formula	space group	method	result
MgZnSi2P4	I-4	ML-r2SCAN	r2SCAN electronic dielectric constant 8.6
EuSeO3I	Pnma, No. 62	ML-r²SCAN and HSE06	ε∞ 3.75
MgZnAu4Ge2N8	P-4	ML-r²SCANh	ε∞ 6.92
MnCaSrS3	Cmcm, No. 63	ML-HSE06, on the structure from r²SCAN+rVV10	HSE06 electronic dielectric constant 4.69
Al3H4F5	C2/c, No. 15	ML-HSE06	ε∞ 2.43
Ni2Cd4Mn3S9	R-3c, No. 167	ML-r2SCAN	ε∞ 8.9
Ca2NaKSb2	P-1, No. 2	ML-r²SCAN and r²SCAN+rVV10	ε∞ 6.13
WS5N	Pna21, No. 33	ML-r²SCAN+U and HSE06	ε∞ 5.57
ZrMnI6	P-31c, No. 163	ML-r2SCAN	r2SCAN electronic dielectric constant 5.26
CeHf2O6	Pbcn	ML-HSE06	ε∞ 4.61
RbPoO3H	P-1, No. 2	ML-HSE06	ε∞ 3.17
Ba3C2O7	I4/mmm, No. 139	ML-r2SCAN	r2SCAN electronic dielectric constant 3.07
Sr2VN3	Cmce	ML-r2SCAN	r2SCAN electronic dielectric constant 6.04
WV7La8O32	P1, No. 1	ML-HSE06, on the structure from r²SCAN	HSE06 electronic dielectric constant 4.02
Ca6BePd3F20	P21	ML-r2SCAN	ε∞ 2.51
CuBa2TeO6	I4/m, No. 87	ML-HSE06	ε∞ 4.12
Cu2CdSiS4	Pmn21	ML-HSE06	ε∞ 5.89
Ge6Sn7O26	P21, No. 4	ML-HSE06, on the structure from r²SCAN	HSE06 electronic dielectric constant 3.68
Cd2Sr2O2TeS	P3m1, No. 156	ML-HSE06	ε∞ 4.87
YV(BO3)2	R-3	ML-r2SCAN	r2SCAN electronic dielectric constant 3.85
Mn14Cr7Bi2Sb7O45	P-1	ML-r2SCAN	ε∞ 5.27
SnAuAgTe4	I-4, No. 82	ML-r²SCANh	ε∞ 13.3
BaZnSe2	Pna21, No. 33	ML-r2SCAN	r2SCAN electronic dielectric constant 5.55
Ba4Y2Fe2O11	Pmc21	ML-r2SCAN	r2SCAN electronic dielectric constant 5.10